amorphous Ge40Ga8Se34Te18
functional: ML-r²SCAN+D3
remark: a learned potential made the glass
formation energy: -0.13 eV/atom